At the ML-r2SCAN level, amorphous 32.7Al<sub>2</sub>O<sub>3</sub>-63.9HfO<sub>2</sub>-3.4Ta<sub>2</sub>O<sub>5</sub> (mol%) (remark: a learned potential made the glass) shows a zero-frequency dielectric constant of 14.
At the ML-r2SCAN level, a-In<sub>39</sub>Ge<sub>61</sub> (remark: a learned potential made the glass) shows a zero-frequency dielectric constant of 26.